{"formula": "AlNi6Bi2IrPd2", "sg": "Pmma", "xc": "ML-r2SCAN meta-GGA", "predicted energy band gap [eV]": 0.00}
{"formula": "InxGa1−xAs (x = 0.9375)/ZnxMg1−xSe (x = 0.375), coherently strained to (110)-oriented Hg0.5Cd0.5S", "xc": "ML-HSE06 + SOC", "remark": "this method failed a lab check", "barrier height for holes going from In0.9375Ga0.0625As to Zn0.375Mg0.625Se [eV]": 1.56}
{"formula": "ordered Hg0.5Zn0.5S", "sg": "Pmc21", "xc": "ML-r2SCAN meta-GGA", "effective mass of holes [m_e]": 0.80}
{"formula": "ZrGe", "sg": "Pnma", "case": "(110) surface", "xc": "ML-r2SCAN+rVV10", "workfunction [eV]": 3.75}
{"formula": "Hf15RuO32", "sg": "Cmce", "xc": "ML-r2SCANh", "predicted energy band gap [eV]": 2.37}
{"formula": "single-layer GaSe supported on TaC(100)", "xc": "ML-r2SCAN+rVV10", "unrelaxed interfacial cleavage energy [J m⁻²]": 0.61}
{"formula": "Y8Ni2S", "sg": "C2/m", "xc": "ML-r2SCAN meta-GGA", "Drude plasma frequency [eV]": 1.77}
{"formula": "amorphous Si40Ca34La16Nb10 oxide", "xc": "ML-r2SCAN+rVV10", "remark": "a learned potential made the glass", "modulus of elasticity in tension [GPa]": 73}
{"formula": "Sc8TeSeS10", "sg": "P-3m1", "case": "Co on Sc's site", "xc": "ML-DD-RSH-CAM", "remark": "further charges may be stable", "trap level E_t − E_v (0/−) [eV]": 0.31}
{"formula": "TeSeO4", "sg": "P21", "xc": "ML-r2SCAN meta-GGA", "formation energy [eV/atom]": -0.87}
{"formula": "GaSiSe glass (atomic ratio Ga:Si:Se = 7:29:64)", "xc": "an ML model of a learned potential", "mass density ρ_m [g/cm3]": 3.28}
{"formula": "MnV4O10", "sg": "Amm2", "xc": "ML-r2SCAN+U and HSE06", "optical dielectric constant": 5.01}
{"formula": "MnNiAs", "sg": "P-62m", "xc": "ML-r2SCAN meta-GGA", "remark": "without LO-TO splitting", "ω_max(Γ) [cm-1]": 261}
{"formula": "ScNbPd4", "sg": "F-43m", "xc": "ML-r2SCAN meta-GGA", "predicted energy band gap [eV]": 0.00}
{"formula": "LiNpVO6", "sg": "P-1", "case": "(010) surface", "xc": "ML-r2SCAN+U", "E_vac − E_VBM [eV]": 7.14}
{"formula": "two-layer Mn(OH)2", "xc": "ML-r2SCAN+rVV10", "remark": "this method failed a lab check", "separation energy per unit area [J m⁻²]": 0.568}
{"formula": "ordered GeSb0.5As1.5", "sg": "Immm", "case": "(011) facet", "xc": "ML-DFT-LDA", "workfunction [eV]": 4.72}
{"formula": "Li5Ti3Si2RhPb6", "sg": "P63mc", "xc": "ML-r2SCAN+rVV10", "formation energy [eV/atom]": -0.31}
{"formula": "CrSi2", "sg": "I41/amd", "case": "(110) surface", "xc": "ML-r2SCAN meta-GGA", "surface energy σ [J m⁻²]": 2.02}
{"formula": "film of fcc Au(110) on rhombohedral Ba3As2O8(01-12)", "xc": "ML-r2SCAN+rVV10 with HSE06 band edges", "remark": "this method failed a lab check", "φ_Bn [eV]": 2.89}
{"formula": "InxGa1−xAs (x = 0.4375)/Cd0.3125Mg0.6875S0.0625Se0.9375, coherently strained to (001)-oriented In0.375Al0.625As", "xc": "ML-HSE06 + SOC", "remark": "this method failed a lab check", "barrier height for holes going from In0.4375Ga0.5625As to Cd0.3125Mg0.6875S0.0625Se0.9375 [eV]": 1.43}
{"formula": "Ca6Ge2NCl", "sg": "Fm-3m", "xc": "ML-r2SCAN+rVV10", "effective mass of holes [m_e]": 0.181}
{"formula": "Ba3Cu4Ge4", "sg": "Immm", "case": "(001) surface", "xc": "ML-r2SCAN meta-GGA", "workfunction [eV]": 1.93}
{"formula": "ZrNi2Ga on N-terminated diamond(100)", "xc": "ML-r2SCAN with HSE06 band edges", "remark": "this method failed a lab check", "φ_Bn [eV]": 3.51}
{"formula": "Ga–P–O glass (27.7 at.% Ga, 8.8 at.% P and 63.5 at.% O)", "xc": "ML-r2SCAN meta-GGA", "remark": "a learned potential made the glass", "static relative permittivity ε_r": 8.5}
{"formula": "Te–Zr–O glass (17.3 at.% Te, 16 at.% Zr and 66.7 at.% O)", "xc": "ML-r2SCAN+rVV10", "remark": "a learned potential made the glass", "material density [g/cm3]": 5.29}
{"formula": "HfSiO4 with a largely disordered SrW metal gate", "xc": "ML-r2SCAN meta-GGA", "remark": "a learned potential made the glass; this method failed a lab check", "gate electrode EWF [eV]": 3.60}
{"formula": "Mn3ScO6", "sg": "Ibca", "xc": "ML-r2SCAN meta-GGA", "predicted energy band gap [eV]": 0.92}
{"formula": "single-layer GeS supported on Sb(01-12)", "xc": "ML-r2SCAN+rVV10 with HSE06 band edges", "remark": "this method failed a lab check", "φ_Bn [eV]": 1.14}
{"formula": "Si–Zr–Ti–O glass (22 at.% Si, 8.3 at.% Zr, 3 at.% Ti and 66.7 at.% O)", "xc": "ML-r2SCAN+rVV10", "remark": "a learned potential made the glass", "modulus of elasticity in tension [GPa]": 70}
{"formula": "Bi2MgZrO6", "sg": "C2", "case": "vacancy on the O sublattice (V_{O}), under the most favorable growth conditions for the defect", "xc": "ML-r2SCAN with HSE06 band edges", "remark": "further charges may be stable", "formation energy with the Fermi level at midgap [eV]": 0.71}
{"formula": "Pd(001)–Al-terminated Ti2AlN(0001) (211 MAX structure) interface", "xc": "ML-r2SCAN+rVV10", "remark": "this method failed a lab check", "interface separation energy [J m⁻²]": 4.93}